Estimates from a network trained on simulations for known or invented materials (not first-principles results)

crystal & symmetry & functional & static dielectric constant ε$_{0}$ \\
\hline
F10 Hg1 O2 Ta1 Y1 & P2/m & ML-r²SCAN and r²SCAN+rVV10 & 7 \\
Na2 S4 Sr1 Zn2 & C2/m & ML-r²SCAN and HSE06 & 11 \\
Ga1 In1 S2 Te1 & Cmc2$_{1}$ & ML-DFT-r2SCAN & 12 \\
Hf1 Mn1 O4 & P$\bar{1}$ & ML-DFT-r2SCAN & 22 \\
Al5 O17 Sb3 Ti1 & P$\bar{1}$ & ML-r²SCANh & 13 \\
La6Hf2Be6Cu8O23 & C2/c & ML-r²SCAN0 & 15 \\
Ca2GeB2O7 & P-421m & ML-r²SCAN+U, with HSE06's ε∞ & 9 \\
Fe5 Mg1 O24 V6 & P$\bar{1}$ & ML-DFT-HSE06 & 15 \\